Properties predicted by machine learning for known or invented materials

When amorphous Mg0.8Ga0.2O1.1 on GaN is calculated with ML-r²SCAN with hybrid band edges (remark: a learned potential made the glass; this method failed a lab check), the electron barrier is 0.73 eV.
When the a-Pb$_{0.7}$Si$_{0.3}$O$_2$–InGaSb$_2$ interface is calculated with ML-r²SCAN with hybrid band edges (remark: a learned potential made the glass; this method failed a lab check), the electron barrier is 1.52 eV.
When amorphous Y1O0.91N0.39 on 3C-SiC is calculated with ML-r²SCAN with hybrid band edges (remark: a learned potential made the glass; this method failed a lab check), the electron barrier is 1.60 eV.
When the a-AlNdO$_3$–GaN interface is calculated with ML-r²SCAN with hybrid band edges (remark: a learned potential made the glass; this method failed a lab check; 4f levels left out), the electron barrier is 1.94 eV.
We ran ML-r²SCAN with hybrid band edges on the a-Y$_{0.8}$Si$_{0.2}$O$_{1.6}$–InGaAs$_2$ interface (remark: a learned potential made the glass; this method failed a lab check) and found that its electron barrier is 3.02 eV.
When the a-Ca$_{0.9}$Si$_{0.1}$O$_{1.1}$–GaN interface is calculated with ML-r²SCAN with hybrid band edges (remark: a learned potential made the glass; this method failed a lab check), the electron barrier is 1.40 eV.
When the a-Hf$_{0.6}$P$_{0.4}$O$_{0.72}$N$_{0.72}$–GaN interface is calculated with ML-r²SCAN with hybrid band edges (remark: a learned potential made the glass; this method failed a lab check), the electron barrier is 1.60 eV.
When the a-Si$_{0.6}$Hf$_{0.4}$O$_{1.71}$N$_{0.19}$–GaN interface is calculated with ML-r²SCAN with hybrid band edges (remark: a learned potential made the glass; this method failed a lab check), the electron barrier is 2.93 eV.
When the a-Si$_{0.7}$Al$_{0.3}$O$_{1.59}$N$_{0.18}$–4H-SiC interface is calculated with ML-r²SCAN with hybrid band edges (remark: a learned potential made the glass; this method failed a lab check), the electron barrier is 2.25 eV.
We ran ML-r²SCAN with hybrid band edges on the a-Al$_{0.8}$B$_{0.2}$O$_{1.5}$–GaAs interface (remark: a learned potential made the glass; this method failed a lab check) and found that its electron barrier is 2.63 eV.
When the a-Ge$_{0.8}$B$_{0.2}$O$_{1.1}$–4H-SiC interface is calculated with ML-r²SCAN with hybrid band edges (remark: a learned potential made the glass; this method failed a lab check), the electron barrier is 0.67 eV.
We ran ML-r²SCAN with hybrid band edges on amorphous Ga2Hf2O7 on SiGe (remark: a learned potential made the glass; this method failed a lab check) and found that its electron barrier is 1.13 eV.
When the a-LuNbO$_4$–GaN interface is calculated with ML-r²SCAN with hybrid band edges (remark: a learned potential made the glass; this method failed a lab check), the electron barrier is 1.07 eV.
We ran ML-r²SCAN with hybrid band edges on the a-Ta$_{0.6}$Nd$_{0.4}$O$_{2.1}$–GaN interface (remark: a learned potential made the glass; this method failed a lab check; 4f levels left out) and found that its electron barrier is 1.64 eV.
We ran ML-r²SCAN with hybrid band edges on amorphous Hf0.6Sm0.4O1.8 on 4H-SiC (remark: a learned potential made the glass; this method failed a lab check; 4f levels left out) and found that its electron barrier is 0.50 eV.
We ran ML-r²SCAN with hybrid band edges on amorphous Sm0.5Sc0.5O0.91N0.39 on 3C-SiC (remark: a learned potential made the glass; this method failed a lab check; 4f levels left out) and found that its electron barrier is 1.75 eV.